BaSn(AsO4)2(311) surface (space group C2/c, No. 15) was studied in ML-DFT (r2SCAN), where its filled surface-state position with respect to the VB maximum equals 0.6 eV.
Within ML-DFT (r2SCAN), Mo5Cr11 (space group Pm) is found to have a total density of states (TDOS) at EF of 0.25 per eV per atom.
Within ML-DFT (r2SCAN), Mg2MnO3 (space group P-3m1, No. 164) is found to have a refractive index anisotropy (Δn) of 0.02.
Within ML-DFT (r2SCAN), Y3Ga4 (space group Cmcm) is found to have a lowest plasmon energy ħω_pl of 14 eV.